CaNiAl4O8 (space group R3m) was studied in ML-r²SCAN+U, where its log moment slope with log volume equals 0.0.

trigonal HfNiSb2 (space group P-3m1, #164) was studied in ML-r²SCAN, where its log moment slope with log volume equals 5.4.

tetragonal GdHf4P2 (space group P42/mnm, #136) was studied in ML-r²SCAN, where its log moment slope with log volume equals 0.2.

triclinic SrPr2NiO5 (space group P-1, #2) was studied in ML-r²SCAN+U (remark: 4f moments left out), where its log moment slope with log volume equals 0.1.

Within ML-r²SCAN+U, Ni4OF6 (space group C2/c) is found to have a log moment slope with log volume of 0.0.

monoclinic Ca2Cr2Mo4O13 (space group C2/m, #12) was studied in ML-r²SCAN+U, where its log moment slope with log volume equals 0.3.

Within ML-r²SCAN, trigonal PdTi3Cu2 (space group P-3m1, #164) is found to have a log moment slope with log volume of 0.9.

Within ML-r²SCAN, tetragonal Mn2RhNi (space group I-4m2, #119) is found to have a log moment slope with log volume of 0.7.

monoclinic La2VN2 (space group C2/m, #12) was studied in ML-r²SCAN+rVV10, where its log moment slope with log volume equals 3.5.

tetragonal Eu3Lu2Al3In6Pd3 (space group I-42d, #122) was studied in ML-r²SCAN, where its log moment slope with log volume equals 0.0.

Within ML-r²SCAN, orthorhombic Zn3Co (space group Immm, #71) is found to have a log moment slope with log volume of 1.3.

rhombohedral Ag3MnBi3O8 (space group R-3m, #166) was studied in ML-r²SCAN, where its log moment slope with log volume equals 0.2.

Within ML-r²SCAN, tetragonal Gd6InSn (space group P4/mbm, #127) is found to have a log moment slope with log volume of 0.1.

monoclinic Rb2Mn(SO4)F3 (space group P21/c, #14) was studied in ML-r²SCAN+U, where its log moment slope with log volume equals 0.0.

Within ML-r²SCAN, Pd6Cu5 (space group P4/mmm) is found to have a log moment slope with log volume of 3.1.

tetragonal Sr3FeRuO7 (space group I4mm, #107) was studied in ML-r²SCAN+U, where its log moment slope with log volume equals 0.2.

BaCoBi3Sb (space group P2) was studied in ML-r²SCAN+rVV10, where its log moment slope with log volume equals 1.7.

Co15GaGe4 (space group P4/mmm) was studied in ML-r²SCAN, where its log moment slope with log volume equals 0.8.

NiSbAsO6 (space group P-31c) was studied in ML-r²SCAN+U, where its log moment slope with log volume equals -0.1.

Within ML-r²SCAN, cubic V3RuPb3AuO8 (space group Pm-3m, #221) is found to have a log moment slope with log volume of 1.2.

Ti2Cr4Ge5 (space group Ibam) was studied in ML-r²SCAN, where its log moment slope with log volume equals 2.5.

PtFe2Na6 (space group Fmmm) was studied in ML-r²SCAN, where its log moment slope with log volume equals 0.1.

CrCuIr6 (space group P4/mmm) was studied in ML-r²SCAN, where its log moment slope with log volume equals 3.3.

Within ML-r²SCAN, NdRh2Cu4 (space group I4/mmm) (remark: 4f moments left out) is found to have a log moment slope with log volume of 1.7.

Within ML-r²SCAN, trigonal V3Co7Ge2Ru2 (space group P3m1, #156) is found to have a log moment slope with log volume of 1.5.

orthorhombic BaTe8Ir4Pd (space group Fmm2, #42) was studied in ML-r²SCAN, where its log moment slope with log volume equals 1.9.

Within ML-r²SCAN+U, tetragonal MnGaTeO6 (space group P42nm, #102) is found to have a log moment slope with log volume of 0.3.

Within ML-r²SCAN, tetragonal CaZr6GaCoSi13 (space group I-4m2, #119) is found to have a log moment slope with log volume of 4.8.

tetragonal W2Ru5ZnB2 (space group P4/mbm, #127) was studied in ML-r²SCAN, where its log moment slope with log volume equals 5.9.

Ni6In2N (space group Fm-3m) was studied in ML-r²SCAN, where its log moment slope with log volume equals 4.7.

Within ML-r²SCAN, tetragonal K5Al5Cu30As6P4 (space group I4/mmm, #139) is found to have a log moment slope with log volume of 0.6.